Zn2GeS4 (space group Amm2)
functional: ML-DFT-r2SCAN
shear modulus: 26.6 GPa

niobium(V) oxynitride (space group I212121)
functional: ML-DFT-r2SCAN
shear modulus: 102 GPa